InSc (space group Pm3̄m) / ML-r2SCAN+rVV10 / bulk modulus: 74 GPa
Ga₄In₃Sc₂N₉ (210) (space group Pna2₁) / ML-DFT-r2SCAN / surface energy: 1.58 J/m2